ML-r2SCAN+rVV10 with HSE06 band edges gives the CrN(100)/IrP₃(110) heterojunction, lattice match 2 a ΔEv (CrN relative to IrP₃) of -1.44 eV.
ML-r2SCAN+rVV10 predicts that Si₄₈Te₁₈S₃₄ glass (at.%) (remark: a learned potential made the glass) has a mass density (ρ) of 2.79 g/cc.
ML-r2SCAN+rVV10 predicts that Ba₃Ge₄Te [No. 140] has a hole eff. mass of 0.57 m_e.
ML-r2SCAN with HSE06 band edges gives WIr deposited on ZnTe(001) (remark: this method failed a lab check) an Ec − EF at the interface of 1.53 eV.
ML-r2SCAN+rVV10 with HSE06 band edges predicts that the Y(0001)–1L BiOBr interface (remark: this method failed a lab check) has an Ec − EF at the interface of -0.71 eV.
ML-r2SCAN+rVV10 gives InLaSrSeO₃ [No. 26] a predicted band gap of 2.37 eV.
ML-r2SCAN+rVV10 gives Nb(110)/BaSnO₃(100) (remark: this method failed a lab check) a work of separation per unit area of 3.21 J/m².
ML-r2SCAN+rVV10 predicts that Si₀.₉₆Ba₀.₀₄O₀.₃₂₅N₁.₀₉ glass (remark: a learned potential made the glass) has a mass density (ρ) of 3.06 g/cc.